# Surrogate-model predictions for materials that may not exist (not simulated directly)

Calculations on amorphous Ba18Sb16Te34Se32 with ML-r²SCAN+rVV10 (remark: a learned potential made the glass) yield a formation energy of -0.54 eV atom⁻¹. Calculations on Hf0.89Mg0.11O0.93N0.64 glass with ML-r²SCAN+rVV10 (remark: a learned potential made the glass) yield a formation energy of -2.81 eV atom⁻¹. With ML-r²SCAN+rVV10, we obtain for In2O3–SiO2 glass (50.4 mol% In2O3, 49.6 mol% SiO2) (remark: a learned potential made the glass) a formation energy of -2.21 eV atom⁻¹. With ML-DFT (r2SCAN), we obtain for amorphous Ti59Zn29W12 (remark: a learned potential made the glass) a formation energy of 0.03 eV atom⁻¹. Calculations on HfO2–La2O3–CaO–Al2O3 glass (49.1 mol% HfO2, 16.4 mol% La2O3, 25.2 mol% CaO, 9.4 mol% Al2O3) with ML-r²SCAN+rVV10 (remark: a learned potential made the glass) yield a formation energy of -3.60 eV atom⁻¹. With ML-r²SCAN+rVV10, we obtain for amorphous B54Ti46 oxide (remark: a learned potential made the glass) a formation energy of -2.87 eV atom⁻¹. With ML-DFT (r2SCAN), we obtain for glassy W37Y26Si17P20 (at.%) (remark: a learned potential made the glass) a formation energy of -0.42 eV atom⁻¹. With ML-r²SCAN+rVV10, we obtain for TeO2–TiO2 glass (89 mol% TeO2, 11 mol% TiO2) (remark: a learned potential made the glass) a formation energy of -1.31 eV atom⁻¹. With ML-DFT (r2SCAN), we obtain for glassy Fe45Ni39B16 (at.%) (remark: a learned potential made the glass) a formation energy of 0.00 eV atom⁻¹. With ML-r²SCAN+rVV10, we obtain for SiO2–Nb2O5–B2O3–Al2O3 glass (63 mol% SiO2, 19.9 mol% Nb2O5, 9.6 mol% B2O3, 7.5 mol% Al2O3) (remark: a learned potential made the glass) a formation energy of -2.87 eV atom⁻¹. With ML-r²SCAN+rVV10, we obtain for amorphous In64Sn36 oxide (remark: a learned potential made the glass) a formation energy of -1.77 eV atom⁻¹. With ML-DFT (r2SCAN), we obtain for glassy Co56Fe21Ta6B17 (at.%) (remark: a learned potential made the glass) a formation energy of 0.01 eV atom⁻¹.